Throughout this document, values are a machine-learned model's estimates of what the named functional would produce, not calculations or measurements. Some random noise has been added.

At the estimated hybrid DFT (HSE06) level, the interstitial trapping energy (energy before capture minus energy after, neutral charge states throughout) for H at an interstitial site attached to the vacancy-centred B4V cluster in Si is 3.4 eV.
In estimated hybrid DFT (HSE06), the binding energy (positive if they attract) (between neutral defects) associated with a Li(Ge)-Pt(i) pair in zincblende Si0.5Ge0.5 (F-43m, cubic, modeled as an ordered alloy) is 4.38 eV.
For the pair binding energy (positive if bound) for neutral defects of the Wᵢ-Tiᵢ associate in diamond cubic Si, estimated hybrid DFT (HSE06) yields 0.74 eV.
The estimated hybrid DFT (HSE06) value of the overall binding energy for a complex of one vacancy and one Zn and two As on adjoining lattice sites in diamond-cubic germanium (Fd-3m, no. 227) (remark: all defects neutral) is about 4.24 eV.
If you need the association energy for neutral defects (positive means attraction) for a pair made of a Bi atom occupying a Ge lattice site and H at an interstitial site (Bi_Ge–H_i) in zinc blende Si0.5Ge0.5 (an ordered alloy), estimated hybrid DFT (HSE06) gives 0.3 eV.
For F on the Si site next to Y on the Ge site in zincblende Si₀.₅Ge₀.₅ (modeled as an ordered alloy), the pairing energy (positive means attraction) for neutral pair from neutral constituents at the estimated hybrid DFT (HSE06) level of theory is about 3.97 eV.
